BaPtS6 (P212121) | ML-r2SCAN, quasi-harmonic to first order | average linear CTE at room temperature (r2SCAN) 17 10⁻⁶/K
Y3Ni2Si4 (P21212) | ML-r2SCAN, quasi-harmonic to first order | average linear CTE at room temperature (r2SCAN) 10 10⁻⁶/K
Mg2ZrO4 (C2/m) | ML-r2SCAN | average linear thermal expansivity at room temperature 7 10⁻⁶/K
KInGa2As6 (I-42d) | ML-r2SCAN+rVV10 | average linear thermal expansivity at room temperature 10 10⁻⁶/K
Sr3Sn (Pmmn) | ML-r2SCAN, quasi-harmonic to first order | average linear CTE at room temperature (r2SCAN) 19 10⁻⁶/K
Ca3Co5Al2Si5 (Pmm2) | ML-r2SCAN, quasi-harmonic to first order | average linear CTE at room temperature (r2SCAN) 10 10⁻⁶/K
CaPd2Na (Fm-3m) | ML-r2SCAN, quasi-harmonic to first order | average linear CTE at room temperature (r2SCAN) 23 10⁻⁶/K
Pd6NiTe2 (P-62m) | ML-r2SCAN | average linear thermal expansivity at room temperature 17 10⁻⁶/K
BiPtTe (P21/m) | ML-r2SCAN | average linear thermal expansivity at room temperature 12 10⁻⁶/K
ZrTiN2 (P4/mmm) | ML-r2SCAN | average linear thermal expansivity at room temperature 8 10⁻⁶/K
Hf3Co2Si3 (Cmcm) | ML-r2SCAN, quasi-harmonic to first order | average linear CTE at room temperature (r2SCAN) 8 10⁻⁶/K
magnesium arsenate (P21/c) | ML-r2SCAN | average linear thermal expansivity at room temperature 8 10⁻⁶/K
aluminum carbide (R-3m) | ML-r2SCAN | average linear thermal expansivity at room temperature 6 10⁻⁶/K
In3GaSi8Bi3P (Cm) | ML-r2SCAN, quasi-harmonic to first order | average linear CTE at room temperature (r2SCAN) 7 10⁻⁶/K
SiGe7Pd21 (P21/m) | ML-r2SCAN, quasi-harmonic to first order | average linear CTE at room temperature (r2SCAN) 13 10⁻⁶/K
Mo6Cu8Pd15 (Fm-3m) | ML-r2SCAN, quasi-harmonic to first order | average linear CTE at room temperature (r2SCAN) 11 10⁻⁶/K